Approximate values from a learned model for real and hypothetical materials

I4/mmm Ba4As2O(101) on I-42m Zr3GeO8(101) by ML-r2SCAN+rVV10 (remark: this method failed a lab check) => interface separation energy 1.73 J m⁻²
Ba<sub>x</sub>Pb<sub>1−x</sub>HfO<sub>3</sub> (x = 0.5)/LaScO<sub>3</sub> heterojunction, strained to KNbO<sub>3</sub> (001) by an ML model of a dielectric-dependent hybrid + spin-orbit coupling (remark: this method failed a lab check) => valence band offset E<sub>v</sub>(Ba<sub>0.5</sub>Pb<sub>0.5</sub>HfO<sub>3</sub>) − E<sub>v</sub>(LaScO<sub>3</sub>) 0.47 eV
film of Sn(100) on Ti-terminated Ti<sub>2</sub>SnC(0001) by ML-r2SCAN+rVV10 (remark: this method failed a lab check) => work of interfacial separation per unit area 3.38 J m⁻²
ordered Al<sub>0.875</sub>Ga<sub>0.125</sub>N [Cm, No. 8] by ML-r²SCAN => electron effective mass 0.31 mₑ
La<sub>2</sub>Ni<sub>3</sub>As (011) [Fmmm, No. 69] by ML-PBEsol => electron work function 3.08 eV
Y<sub>3</sub>Zn<sub>4</sub>AuO<sub>9</sub> [P6<sub>3</sub>/mmc, No. 194] by ML-HSE06 => estimated bandgap 3.02 eV
Mn<sub>2</sub>Rh<sub>9</sub>Al [P4/mmm, No. 123] by ML-r²SCAN => plasma energy 3.78 eV
film of CuZn(110) on HfC(001) by ML-r2SCAN+rVV10 (remark: this method failed a lab check) => work of interfacial separation per unit area 2.17 J m⁻²
Ba6MgIn3 [P21/m] by ML-r²SCAN => formation energy per atom -0.37 eV/atom
Al(100) (Fm-3m)/Ag<sub>3</sub>Sn(001) (Pmmn) interface by ML-r2SCAN+rVV10 (remark: this method failed a lab check) => interface separation energy 1.68 J m⁻²
a-Sc<sub>0.7</sub>Ho<sub>0.3</sub>O<sub>0.91</sub>N<sub>0.39</sub> gate dielectric on GaN by ML-r2SCAN with hybrid band edges (remark: a learned potential made the glass; this method failed a lab check; 4f levels left out) => conduction-band offset ΔE<sub>c</sub> (Sc<sub>0.7</sub>Ho<sub>0.3</sub>O<sub>0.91</sub>N<sub>0.39</sub> relative to GaN) 1.05 eV
LiTl(110) (Pm-3m)/LaAlO<sub>3</sub>(11-20) (R-3c) interface by ML-r2SCAN+rVV10 (remark: this method failed a lab check) => interface separation energy 1.19 J m⁻²
Ge<sub>0.54</sub>Sr<sub>0.28</sub>Al<sub>0.18</sub>O<sub>1.63</sub> glass by ML-HSE06 (remark: a learned potential made the glass) => estimated band gap (tail states included) 4.74 eV
Cr(110) on BaSO4(001) (baryte structure) by ML-r2SCAN+rVV10 (remark: this method failed a lab check) => work of interfacial separation per unit area 0.65 J m⁻²
YVO<sub>4</sub> [Cmcm, No. 63], cobalt-on-yttrium substitution (Co<sub>Y</sub>) by ML-r2SCAN with HSE06 band edges (remark: further charges may be stable) => (+/0) defect level above the top of the valence band 1.23 eV
Zr<sub>2</sub>IrAgGa<sub>4</sub> [Amm2, No. 38] by ML-r²SCAN => estimated bandgap 0.00 eV